Machine-learning estimates, not calculations

With ML-predicted r2SCAN+rVV10, we obtain for Fm-3m HgF2(110) on Pm-3m LaAlO3(110) a work of separation of 2.74 J/m².

Calculations on I4/mcm Hf2Si(211) on Fm-3m Cu(110) with ML-predicted r2SCAN+rVV10 yield a work of separation of 3.53 J/m².

Calculations on NbN(101̄2) (P6̄m2) covered by TiSi₂(010) (Fddd) with ML-predicted r2SCAN+rVV10 yield a work of separation of 3.69 J/m².

Calculations on Pm-3m BaNbO3(100) on Pbam PbZrO3(100) with ML-predicted r2SCAN+rVV10 (remark: this method failed a lab check: work of separation) yield a work of separation of 1.32 J/m².

With ML-predicted r2SCAN+rVV10, we obtain for CdTe(100) (F4̄3m) covered by CrSi₂(101̄0) (P6₂22) a work of separation of 1.39 J/m².

With ML-predicted r2SCAN+rVV10, we obtain for P4/mmm TiAlN2(001) [rock salt (100)] on Cmcm VB(010) a work of separation of 6.55 J/m².

Calculations on Mg₂Sn(111) (Fm3̄m) covered by AgAlSe₂(110) (I4̄2d) with ML-predicted r2SCAN+rVV10 yield a work of separation of 0.68 J/m².

With ML-predicted r2SCAN+rVV10, we obtain for Rh(111) on PbO(001) (litharge structure) (remark: this method failed a lab check: a work of adhesion's change between two substrates) a work of separation of 1.26 J/m².

With ML-predicted r2SCAN+rVV10, we obtain for Dy₂O₂Te(101) (I4/mmm) covered by Bi₂Te₂Se(0001) (R3̄m) a work of separation of 0.39 J/m².

With ML-predicted r2SCAN+rVV10, we obtain for the Ir(111)/MgTiO₃(0001) interface (remark: this method failed a lab check: a work of adhesion's change between two substrates) a work of separation of 0.99 J/m².

Calculations on P63/mmc Er(10-10) on P4/nmm LaSF(001) with ML-predicted r2SCAN+rVV10 (remark: this method failed a lab check: work of separation) yield a work of separation of 1.68 J/m².

With ML-predicted r2SCAN+rVV10, we obtain for AlF₃(0001) (R3̄c) covered by YGa₂(112̄0) (P6/mmm) (remark: this method failed a lab check: work of separation) a work of separation of 0.98 J/m².

Calculations on Nb₃Se₄(101̄0) (P6₃/m) covered by W(100) (Pm3̄n) with ML-predicted r2SCAN+rVV10 yield a work of separation of 2.65 J/m².

Calculations on Cmcm InVO4(010) on P63/mmc MoS2(0001) with ML-predicted r2SCAN+rVV10 yield a work of separation of 0.28 J/m².

With ML-predicted r2SCAN+rVV10, we obtain for AlN(0001)A (P6₃mc) covered by WB₂(0001) (P6₃/mmc) (remark: this method failed a lab check: work of separation) a work of separation of 4.48 J/m².

Calculations on NaF(100) (Fm3̄m) covered by Ti₄O₅(100) (I4/m) with ML-predicted r2SCAN+rVV10 (remark: this method failed a lab check: work of separation) yield a work of separation of 0.71 J/m².

With ML-predicted r2SCAN+rVV10, we obtain for Cu₂CdSiTe₄(001) (I4̄2m) covered by HgF₂(100) (Fm3̄m) a work of separation of 0.65 J/m².

Calculations on Zr₂Ni(110) (I4/mcm) covered by Pd₁₃Te₃(111) (Fd3̄m) with ML-predicted r2SCAN+rVV10 yield a work of separation of 4.52 J/m².

With ML-predicted r2SCAN+rVV10, we obtain for the Pb(001)/GaN(112̄0) interface (remark: this method failed its lab check) a work of separation of 0.78 J/m².

With ML-predicted r2SCAN+rVV10, we obtain for P4mm BaTiO3(100) on Fm-3m Mg2Sn(110) a work of separation of 1.19 J/m².

Calculations on HoRh(100) (Pm3̄m) covered by Pt₂Si(112) (I4/mmm) with ML-predicted r2SCAN+rVV10 yield a work of separation of 3.81 J/m².

Calculations on LaZn(110) (Pm3̄m) covered by PdSi(011) (Pnma) with ML-predicted r2SCAN+rVV10 yield a work of separation of 2.62 J/m².

With ML-predicted r2SCAN+rVV10, we obtain for CaO₂(001) (I4/mmm) covered by Cu(110) (Fm3̄m) (remark: this method failed a lab check: work of separation) a work of separation of 2.51 J/m².

Calculations on the CuZn(110)/B-terminated ScB₂(112̄1) interface with ML-predicted r2SCAN+rVV10 (remark: this method has passed no lab check, and failed one on pairs that react) yield a work of separation of 3.2 J/m².

Calculations on Cs₂TeCl₆(111) (Fm3̄m) covered by CrBr₃(0001) (R3̄) with ML-predicted r2SCAN+rVV10 yield a work of separation of 0.22 J/m².

Calculations on C2/m TiO(201) on Fm-3m SrF2(110) with ML-predicted r2SCAN+rVV10 (remark: this method failed a lab check: work of separation) yield a work of separation of 1.14 J/m².

With ML-predicted r2SCAN+rVV10, we obtain for Ge₂ON₂(110) (Cmc2₁) covered by ZnGeP₂(100) (I4̄2d) a work of separation of 1.89 J/m².

With ML-predicted r2SCAN+rVV10, we obtain for NiGe(101) (Pnma) covered by YPt₂(110) (Fd3̄m) a work of separation of 3.19 J/m².

With ML-predicted r2SCAN+rVV10, we obtain for TaB₂(101̄1) (P6/mmm) covered by TaAs₂(201̄) (C2/m) a work of separation of 1.86 J/m².

With ML-predicted r2SCAN+rVV10, we obtain for V(100) (Im3̄m) covered by Cu₃Sn(001) (Pmmn) a work of separation of 3.21 J/m².

Calculations on P63/mmc Be(0001) on Pm-3m KZnF3(110) with ML-predicted r2SCAN+rVV10 (remark: this method failed a lab check: work of separation) yield a work of separation of 0.74 J/m².

Calculations on P63/mmc Ru(10-11) on R-3c IrF3(01-12) with ML-predicted r2SCAN+rVV10 (remark: this method failed a lab check: work of separation) yield a work of separation of 2.03 J/m².